Approximate values: calculated results with some random noise added.

In this work, the barrier height for holes going from InAs to GaSb for the interface of InAs on GaSb(001) at the approximate HSE level is about -0.27 eV.
For reference, the approximate HSE barrier height for holes going from In0.5Al0.5As to InP for the In0.5Al0.5As/InP(001) interface is 0.12 eV.
[approximate HSE] The barrier height for holes going from In0.25Ga0.75As to GaAs for the interface of In0.25Ga0.75As on GaAs(001) is about 0.45 eV.
Going by approximate r²SCAN, the barrier height for holes going from In0.5Al0.5As to InP for the interface of In0.5Al0.5As on InP(001) should be 0.05 eV.
Within the approximate r²SCAN approximation, the barrier height for holes going from Al0.5Ga0.5As to GaAs for the interface of Al0.5Ga0.5As on GaAs(001) takes the value 0.0 eV.
